Estimated by a model fitted to DFT

estimated HSE06 gives the Mn interstitial in the first coordination shell of the Co interstitial in 4H-SiC (space group P63mc) a fixed-charge binding energy for Co_i(+1) + Mn_i(+2) → Co_i–Mn_i(+3) of -0.46 eV.

estimated HSE06 gives the Be_Hf-W_Hf pair in monoclinic HfO2 a binding energy of the -1 complex of 0.8 eV.

ML-HSE06 predicts that a single Re atom replacing Al as a nearest neighbour of Fe substituting for Al in wurtzite AlN has an association energy for Fe_Al(0) + Re_Al(+3) → Fe_Al–Re_Al(+3) of -0.05 eV.

ML-estimated HSE06 predicts that the La_Zr-Cr_i pair in HfZrO4 (space group Pc) (an ordered alloy) has a E_B (neutral) of 3.5 eV.

estimated HSE06 gives an extra Cu atom between lattice sites paired with La at a site normally held by Al at nearest-neighbour distance in α-Al2O3 a binding energy when E_F lies at mid-gap of 0.31 eV.

ML-HSE06 predicts that the C_O-O_i complex in monoclinic ZrO2 (space group P21/c) has a binding energy with pair and constituents neutral of 3.89 eV.

ML-estimated HSE06 gives the Sb_Si-K_i pair in diamond cubic Si (space group Fd-3m) a binding energy (positive if they attract) (Sb_Si(+1) + K_i(+1) + 2 e⁻ → Sb_Si–K_i(0)) of -0.12 eV.

ML-predicted HSE06 predicts that a nearest-neighbor pair of an Y atom occupying a Ga site and Si replacing an As atom in zinc-blende GaAs (space group F-43m) has a binding energy of the complex formed via Si_As(-1) + Y_Ga(0) → Si_As–Y_Ga(-1) of -0.12 eV.

ML-estimated HSE06 gives a complex of substitutional gallium on the fluorine sublattice and interstitial cobalt in fluorite CaF2 a binding energy (attraction positive) for Ga_F(+2) + Co_i(+1) → Ga_F–Co_i(+3) of 0.05 eV.

surrogate HSE06 gives S on O's site next to a vacancy of Ge in rutile GeO2 a binding energy (attraction positive) for S_O(+3) + v_Ge(0) → S_O–v_Ge(+3) of 7.62 eV.

ML-estimated HSE06 gives a single C atom replacing Si next to the Ca-on-Si substitution in β-Si3N4 a pair binding energy (C_Si(+1) + Ca_Si(0) → C_Si–Ca_Si(+1)) of 2 eV.

surrogate HSE06 gives cadmium on the silicon site paired with a H_i interstitial in α-quartz SiO2 a binding energy when E_F lies at the valence band's top of 0.74 eV.

surrogate HSE06 predicts that the Sn_Ga-Na_i complex in wurtzite GaN has a neutral binding energy of -0.21 eV.

ML-HSE06 predicts that the Se_O-Mn_i pair in A-La2O3 has a binding energy (attraction positive) for Se_O(+2) + Mn_i(+4) → Se_O–Mn_i(+6) of -0.68 eV.

ML-HSE06 predicts that Sc on B's site next to interstitial H in zinc-blende BAs has a binding energy with pair and constituents neutral of 0.37 eV.

estimated HSE06 predicts that the Al_Zn-Sc_Zn pair in zinc-blende ZnSe has a binding energy at E_F = mid-gap of -0.28 eV.

surrogate HSE06 predicts that Cl at a S site paired with interstitial Co in bulk 2H-MoS2 has an energy released by the reaction Cl_S(0) + Co_i(0) → Cl_S–Co_i(0) of 0.29 eV.

estimated HSE06 gives the Be_Zn-V_Zn complex in crystalline InGaZnO4, with Ga and Zn ordered in rows an energy gain upon Be_Zn(0) + v_Zn(-1) → Be_Zn–v_Zn(-1) of 0.4 eV.

ML-HSE06 predicts that the 1NN complex of one Hf atom in place of a host B atom with a single Sc atom replacing B in bulk hexagonal BN has a charge-conserving binding energy for Hf_B(+1) + Sc_B(0) → Hf_B–Sc_B(+1) of 0.52 eV.

ML-estimated HSE06 gives Si on Ti's site next to a vacancy of O in rutile TiO2 a binding energy (Fermi level at mid-gap) of 0.26 eV.

ML-HSE06 predicts that the Mg_Y-Zr_Y pair in C-type Y2O3 has a pair binding energy (Mg_Y(-1) + Zr_Y(+1) → Mg_Y–Zr_Y(0)) of 0.39 eV.

estimated HSE06 gives the Ga-on-Si substitution immediately neighbouring the Se_Ge substitutional defect in SiGe, ordered as zinc blende (the real alloy is random) a binding energy (positive if they attract) (between neutral defects) of 1.62 eV.

surrogate HSE06 gives Al at a Si site paired with a Fe_Zr substitution in ZrSiO4 (space group I41/amd) a binding energy with pair and constituents neutral of 0.83 eV.

ML-HSE06 gives silver on the zinc site paired with a vacancy on the zinc site in wurtzite ZnO (space group P63mc) a binding energy of the +1 complex of 0.86 eV.

ML-estimated HSE06 predicts that Fe occupying one Zn site adjacent to one N atom in place of a host Te atom in ZnTe (space group F-43m) has a binding energy (positive if they attract) (Fe_Zn(+1) + N_Te(-1) → Fe_Zn–N_Te(0)) of 0.59 eV.

surrogate DFT-HSE06 gives a substitutional aluminum atom next to the vanadium interstitial in C (carbon) (space group Fd-3m, no. 227) a pairing energy (> 0 is attractive) for neutral pair from neutral constituents of 4.9 eV.